The numbers that follow are not calculations or measurements: all are machine-learned estimates of what the specified method would give. Some random noise has been added.

With exchange and correlation described by ML-predicted r2SCAN, the segregation energy (dopant energy at the best interface site minus that inside the semiconductor) for the Na_i defect at the ScSb/Ge(001) interface (remark: an idealized interface) is -1.5 eV.
Entry for interstitial Zn sitting between the Mo3Si film and the Si(110) surface (remark: an idealized interface): ML-predicted r2SCAN segregation energy = -2.34 eV.
In the case of Ga at a site normally held by Ge at the interface that Ge(001) forms with alpha-FeSi2 (remark: an idealized interface), the segregation energy (final minus initial energy as the dopant leaves the semiconductor interior for the best interface site) from ML-predicted r2SCAN is about -1.2 eV.
Checked the ML-predicted r2SCAN segregation energy (energy change on moving the dopant from inside the semiconductor to its most stable interface site) for the Al_i defect at the Zr5Si3 (Mn5Si3 type)/Si(111) interface (remark: an idealized interface) and got -2.3 eV.
The ML-predicted r2SCAN result for the segregation energy (negative when the best interface site is more stable than a site inside the semiconductor) of the Sn_Si substitutional defect at the junction of GdSi and SiGe(110) (remark: an idealized interface) is 0.0 eV.
In the case of the Pd_i defect at the interface that Si(111) forms with LaGe (relaxed from COD 7222537) (remark: an idealized interface), the segregation energy per atom (most stable interface position minus a position inside the semiconductor) from ML-predicted r2SCAN is -2.0 eV.
We consider one Mn atom in an interstitial position placed at the PtGe-on-Si(111) interface (remark: an idealized interface), for which the ML-predicted r2SCAN best-site segregation energy is about -1.17 eV.
For reference, the ML-predicted r2SCAN segregation energy (final minus initial energy as the dopant leaves the semiconductor interior for the best interface site) for substitutional As on the Ge site sitting between the Ir2Si film and the Ge(001) surface (remark: an idealized interface) is -1.0 eV.
Our ML-predicted r2SCAN estimate of the interfacial segregation energy for the Pd_i defect at the interface of HfGe (FeB type) on Ge(110) (remark: an idealized interface) is -1.9 eV.
ML-predicted r2SCAN | one B atom in an interstitial position at the interface that Si(111) forms with Zr5Si3 (Mn5Si3 type) (remark: an idealized interface) | dopant segregation energy (positive if the dopant prefers the semiconductor interior to every interface site) | -5.2 eV
Property: segregation energy (negative when the best interface site is more stable than a site inside the semiconductor); system: Te on a host lattice site at the junction of PdSn3 and Si(001) (remark: an idealized interface); ML-predicted r2SCAN value: -2.1 eV.
The ML-predicted r2SCAN minimum segregation energy (interface minus semiconductor interior, at the most favourable site) for the Cd (hcp)/Si(110) interface with Al on a host lattice site (remark: an idealized interface) is -1.3 eV.
Evaluating the segregation energy (minimum dopant energy over interface sites minus its energy within the semiconductor) for Zn at an interstitial site at the buried interface of Os (hcp)-covered Si(111) (remark: an idealized interface) with ML-predicted r2SCAN gives about -1.41 eV.
Note that the ML-predicted r2SCAN segregation energy (dopant energy at the best interface site minus that inside the semiconductor) for one Mo atom in an interstitial position at the junction of Lu (hcp) and Si(001) (remark: an idealized interface) is -2.76 eV.
Result for one Pd atom in an interstitial position at the interface that Si(001) forms with Mo3Ga (remark: an idealized interface), ML-predicted r2SCAN level, interface segregation energy (lowest-energy interface site minus semiconductor bulk site): -2.2 eV.
